# ML estimates for known or invented materials

Rb4Cu2HgO4 (Pmna); ML-r2SCAN+U; estimated band gap 2.0 eV